Compound	Space group	Case	Method	Remark	Result
K3FeI5	I4/mcm, No. 140	-	ML-r²SCAN+U+rVV10	-	energy of the lowest non-ferromagnetic order relative to the ferromagnetic state 0 meV per magnetic atom
K3OI	Pm-3m, No. 221	calcium substituting for potassium (Ca_K), in the growth that favours it most	ML-r²SCAN+rVV10 with HSE06 band edges	further charges may be stable	E_f(q = +1, E_F = E_VBM) -0.14 eV
hexagonal Re(0001)/tetragonal InGaSb2(001) [zincblende (100)] stack	-	-	ML-r²SCAN+rVV10	-	d_min (film–substrate) 2.61 Å
Ca3Au2	R-3, No. 148	-	ML-r2SCAN	-	elastic stiffness C12 34 GPa
Cs6Be4O(CO3)6	R-3	-	ML-r2SCAN	-	elastic stiffness C44 10.3 GPa
SrMnPtO6	P312, No. 149	-	ML-r2SCAN	-	F_vib(200 K) 56.1 meV per atom
Ta3Mn5Nb2Co5Ir5	C2, No. 5	-	ML-r2SCAN	-	−ε′/ε″ (633 nm) 0.00
In3Sb2Te	P6_3/mmc, No. 194	-	ML-r²SCAN+rVV10	-	reflectance at 650 nm 58.1 %